compound; symmetry; system; functional; result
ZnSeO₃; Pnma, #62; -; ML-DFT (r2SCAN); mean lattice thermal conductivity with one isotope of each element at 300 K by the Boltzmann equation in r2SCAN 2.16 W/(m K)
RuTe₂; Pa3̄, #205; temperature: 300; ML-DFT (r2SCAN); mean lattice thermal conductivity with one isotope of each element at 300 K by the Boltzmann equation in r2SCAN 19.7 W/(m K)
Ba₂CdAs₂; Cmc2₁, #36; 300 K; ML-r2SCAN+rVV10; isotopically pure lattice thermal conductivity 1.58 W/(m K)
SrAlSnH; P3m1, #156; -; ML-r2SCAN+rVV10; mean lattice thermal conductivity with one isotope of each element at 300 K by the Boltzmann equation in r2SCAN 7.5 W/(m K)
Sr2Al3InSe8; Cmc21; at 300 K; ML-r2SCAN+rVV10; isotopically pure lattice thermal conductivity 0.83 W/(m K)
DyGaO₃; Pnma, #62; -; ML-DFT (r2SCAN); mean lattice thermal conductivity with one isotope of each element at 300 K by the Boltzmann equation in r2SCAN 6.9 W/(m K)
TeSO; P-3m1; temperature: 300; ML-r2SCAN+rVV10; mean lattice thermal conductivity with one isotope of each element at 300 K by the Boltzmann equation in r2SCAN 2.13 W/(m K)
PbSn₃S₄; Pm, #6; temperature: 300; ML-r2SCAN+rVV10; mean lattice thermal conductivity with one isotope of each element at 300 K by the Boltzmann equation in r2SCAN 1.59 W/(m K)